Output of a DFT surrogate for materials that may not exist (not calculations)

Ca3Si2O7 (tricalcium disilicate) (Ima2), O(i) center
functional: ML-r2SCAN with HSE06 band edges
remark: further charges may be stable
transition level above valence band (+1/0): 0.9 eV

CaCuGeO4·H2O (P2_1/c)
functional: ML-DFT (r2SCAN)
electron effective mass: 19 m_e

Ru2Ir3FeTb6 (P4/mmm), (212) slab
functional: ML-DFT (r2SCAN)
work function: 3.2 eV

amorphous Ca59Si26Au15 oxide
functional: ML-DFT (r2SCAN)
remark: a learned potential made the glass
static dielectric constant: 12

Ga2Mn(H2P2O7)2·2H2O (P-1)
functional: ML-r2SCAN+U
remark: without LO-TO splitting
highest zone-center phonon: 3448 cm-1

amorphous gallium-germanium-sulfur (19 at.% Ga, 21 at.% Ge and 60 at.% S)
functional: an ML model of a learned potential
density: 3.2 g/cm³

Ti15Hf3NaN22 (Imm2)
functional: ML-DFT (r2SCAN)
shear modulus: 145 GPa

C13H13NOTe (P2_1)
functional: ML-r2SCAN+rVV10
electron effective mass: 4 m_e

In6Er7Tl3O24 (R-3)
functional: ML-DFT (r2SCAN)
remark: without LO-TO splitting
highest zone-center phonon: 637 cm-1

Ti2PdBi (I4/mmm)
functional: ML-PBEsol + spin-orbit coupling
resistivity at 300 K: 62 μΩ cm

amorphous Hf65Mo26Y9 oxide
functional: ML-r2SCAN+rVV10
remark: a learned potential made the glass
density: 7.8 g/cm³

MoOS (P-6m2), Ta(Mo) center, optimal growth conditions for forming the defect
functional: ML-r2SCAN+rVV10 with HSE06 band edges
remark: further charges may be stable
formation energy with Fermi level in mid gap: -0.2 eV

CsCo2C12 (P6/m)
functional: ML-r2SCAN, quasi-harmonic to first order
mean linear thermal expansion at 300 K by r2SCAN: 11 10⁻⁶/K

vanadium in platinum at 500 K
functional: ML-DFT (r2SCAN)
free energy of segregation to grain boundaries: 0.0 eV

3C-elemental silver, isolated Sc solute atom
functional: ML-DFT (r2SCAN)
heat of solution from its element: -0.5 eV

ZnLu2O4 (Pnma)
functional: ML-DFT (r2SCAN)
electron effective mass: 0.4 m_e